formula & symmetry & case & functional & remark & result \\
\hline
orthorhombic CaY2Ge4O12 & Cmme & Ca_{Y} center & ML-HSE06 & further charges may be stable & donor level (+/0) above Ev 0.2 eV \\
Y(0001) on TiO2(110) (rutile type) & - & - & ML-r2SCAN+rVV10 with HSE06 band edges & - & Schottky barrier height for electrons 0.3 eV \\
monoclinic LaAu2O4 & C2/c & - & ML-r²SCAN & - & shear modulus μ 44 GPa \\
amorphous In44Bi27Sn23Zn6 oxide & - & - & ML-r2SCAN+rVV10 & a learned potential made the glass & formation energy E_f -1.7 eV atom⁻¹ \\
orthorhombic Mn2CuIr12Rh & Pmmm & - & ML-r²SCAN & - & formation energy per atom -0.1 eV atom⁻¹ \\
melt-quenched amorphous aluminum hafnium magnesium oxide (Hf/(Al+Hf+Mg) = 0.19, Mg/(Al+Hf+Mg) = 0.09) & - & - & ML-r2SCAN+rVV10 & a learned potential made the glass & mass density 4.7 g/cm³ \\
Pnma Co2Si(001) on I4/mmm La2O2Te(103) & - & - & ML-r2SCAN+rVV10 with HSE06 band edges & this method failed a lab check & Schottky barrier height for electrons 1.5 eV \\
cubic Pd3Sn(110)/hexagonal MgTe(11-20) & - & - & ML-r2SCAN+rVV10 & this method failed a lab check & separation work 1.6 J/m² \\